{"compound": "NaBeInCl4", "space_group": "P21/m", "method": "ML-r2SCAN+rVV10 shifted to the HSE06 gap", "theoretical maximum power conversion efficiency of a 0.5 μm thick solar cell from direct absorption [%]": 0}
{"compound": "LiAgSe", "space_group": "Pmn21", "method": "ML-r2SCAN shifted to the HSE06 gap", "theoretical maximum power conversion efficiency of a 0.5 μm thick solar cell from direct absorption [%]": 25}
{"compound": "ZrNd3O7", "space_group": "Pm, #6", "method": "ML-r2SCAN shifted to the HSE06 gap", "theoretical maximum power conversion efficiency of a 0.5 μm thick solar cell from direct absorption [%]": 11}
{"compound": "PbLiB5O10", "space_group": "P-1, #2", "method": "ML-r2SCAN shifted to the HSE06 gap", "theoretical maximum power conversion efficiency of a 0.5 μm thick solar cell from direct absorption [%]": 0}
{"compound": "MnKH3", "space_group": "P63/mmc, #194", "method": "ML-r2SCAN shifted to the HSE06 gap", "theoretical maximum power conversion efficiency of a 0.5 μm thick solar cell from direct absorption [%]": 13}
{"compound": "C16H17N3O2", "space_group": "P-1, #2", "method": "ML-r2SCAN+rVV10 shifted to the HSE06 gap", "theoretical maximum power conversion efficiency of a 0.5 μm thick solar cell from direct absorption [%]": 1}
{"compound": "Ti2K3Cl9", "space_group": "P21, #4", "method": "ML-r2SCAN+U+rVV10 shifted to the HSE06 gap", "theoretical maximum power conversion efficiency of a 0.5 μm thick solar cell from direct absorption [%]": 3}
{"compound": "Li6CoMn3O10", "space_group": "P1", "method": "ML-r2SCAN+U shifted to the HSE06 gap", "theoretical maximum power conversion efficiency of a 0.5 μm thick solar cell from direct absorption [%]": 6}